Estimated by a model fitted to DFT

1. hexagonal TaB2(0001)/cubic LuS(100) junction: ML-predicted r2SCAN+rVV10 work of interfacial separation 3.15 J/m^2
2. tetragonal Y2BiO2(101)/CrB-type TaB(111) junction: ML-predicted r2SCAN+rVV10 work of interfacial separation 1.95 J/m^2
3. cubic LaNi2(110)/MAX-phase Ti2AlN(0001) junction: ML-predicted r2SCAN+rVV10 work of interfacial separation 3.8 J/m^2
4. Sn(100) bonded to ScN(001): ML-predicted r2SCAN+rVV10 (remark: this method failed its lab check) work of separation (WoS) 0.76 J/m^2
5. orthorhombic KAuO2(010)/cubic Si(100) junction: ML-predicted r2SCAN+rVV10 work of interfacial separation 0.35 J/m^2
6. bcc K(100)/cubic TiRu(111) junction: ML-predicted r2SCAN+rVV10 work of interfacial separation 1.25 J/m^2
7. Immm Nb3B4(001) on P42/m PdS(110): ML-predicted r2SCAN+rVV10 (remark: this method failed a lab check: work of separation) work of interfacial separation 2.9 J/m^2
8. Im-3m Ta(110) on P63/mmc BaNiO3(11-20): ML-predicted r2SCAN+rVV10 (remark: this method failed a lab check: work of separation) work of interfacial separation 4.92 J/m^2
9. B2 TiRe(100)/monoclinic Cu2SiSe3(010) junction: ML-predicted r2SCAN+rVV10 (remark: this method failed a lab check: work of separation) work of interfacial separation 3.45 J/m^2
10. rhombohedral BaTiO3(11-20)/perovskite NdRhO3(001) junction: ML-predicted r2SCAN+rVV10 work of interfacial separation 2.5 J/m^2
11. B2 VTc(110)/rutile RuO2(110) junction: ML-predicted r2SCAN+rVV10 work of interfacial separation 4.39 J/m^2
12. orthorhombic Ag3Sn(001)/orthorhombic FeAl3Si2(100) junction: ML-predicted r2SCAN+rVV10 work of interfacial separation 1.75 J/m^2